Output of a DFT surrogate for possibly hypothetical materials (not simulated directly):

ML-r2SCAN+rVV10 run on Zn6Si6Ge4Se9 [I4/m] (remark: without LO-TO splitting) finished: highest-frequency Γ mode without LO–TO splitting = 460 cm^-1
ML-r2SCAN+rVV10 run on Cs2ZnSnSe4 [P2/c], temperature: 300 finished: lattice contribution to the thermal conductivity at 300 K (directional average, single isotope per element, r2SCAN + BTE) = 0.43 W/m-K
ML-HSE06 run on K2Cu3GaSe4 [P2/m] finished: estimated band gap = 1.45 eV
ML-HSE06 with spin–orbit coupling run on AlAs/In0.3125Al0.6875As0.4375P0.5625 interface (substrate: GaAs(001)) (remark: this method failed a lab check) finished: conduction band discontinuity ΔE_c (positive if higher in the second layer) = 0.01 eV
ML-r²SCAN run on glassy germanium-silicon-tellurium (36 at.% Ge, 30 at.% Si and 34 at.% Te) (remark: a learned potential made the glass) finished: total dielectric constant (electronic + ionic) = 19.0
ML-r2SCAN+rVV10 run on Mo(110) on W2B(101) (CuAl2 structure) (remark: this method failed a lab check) finished: interface separation energy = 5.43 J/m^2
ML-r2SCAN, without spin-orbit coupling, over all directions run on Al4GeTe4 [Pa-3] finished: average electron effective mass = 0.55 mₑ
ML-r²SCAN run on tetragonal Sr3GeO5 [P4/ncc, tetragonal] finished: effective mass of a hole (m*_h) = 2.78 mₑ
ML-r2SCAN with HSE06 band edges run on Pt7Cu on Si(110), with interfacial S (remark: this method failed a lab check) finished: n-type Schottky barrier = 0.49 eV
ML-r²SCAN run on triclinic AgCuVO4 [P-1, triclinic] finished: effective mass of a hole (m*_h) = 5.4 mₑ
ML-r²SCAN run on Zr2CN [C2/c], (021) surface finished: vacuum work function = 2.69 eV
ML-r²SCAN run on tetragonal HfRu2PtIn2 [P4/mmm, tetragonal] finished: ρ(300 K) = 11.8 μΩ-cm